According to ML-r²SCAN, Cu2CdBiS4 (Pc) has an enthalpy of formation of -0.4 eV atom⁻¹.
At the ML-r²SCAN level, the (0001) surface of Y2MgRh3 (P-3m1) shows a r2SCAN Ead(H2O) of -0.8 eV.
At the ML-r²SCAN level, monoclinic Pt2Si3Bi (P2/m) shows an enthalpy of formation of -0.4 eV atom⁻¹.
At the ML-r²SCAN level, the (0001) surface of LaNi2Ga (R-3m) shows a work function φ of 2.1 eV.
According to ML-r²SCAN, a (011)-oriented monoclinic Sc8RaAs5Se6S2 surface (Pm) has a work function φ of 4.5 eV.
According to ML-r²SCAN, RhSi on an AlSb(110) substrate has an interface energy E_int of 0.8 J/m².
According to ML-r²SCAN, orthorhombic MgBaTe2O7 (Ama2) has a mean linear CTE at 300 K of 10 10⁻⁶/K.
According to ML-HSE, tetragonal MnZn2MgS4 (I-42m) has an estimated band gap of 3.5 eV.